Estimates, from a fitted model

ML-estimated elastic constant C44 [gigapascals]
La5AlPd2 is 16.9
Rb2CuBiCl6 (Fm-3m) is 9.9
Nd₁.₈₄Y₀.₁₆TeO₂ is 27.1
Ti₂Er₂S₇ is 38.0
In₁.₄Al₀.₆O₃ is 80
ordered Ba₀.₅Sr₁.₅IF₃ is 24.4
Ti₂CuCo is 64
Tl₇Se₃Cl₁₉ is 10.4